Surrogate-model predictions

Compound & Space group & System & Functional & Remark & Result \\
\hline
alpha-aluminum(III) oxide & - & complex of a F dopant on an O site and a Ta dopant on an Al site & estimated HSE06 & shallow levels aren't counted & charge-state transition level (3+/2+) referenced to the VBM 4.13 eV \\
HfO2 & Pca21 & Zr on Hf's site next to interstitial Li & surrogate HSE06 & shallow levels aren't counted & charge-state transition level (+/0) referenced to the VBM 5.33 eV \\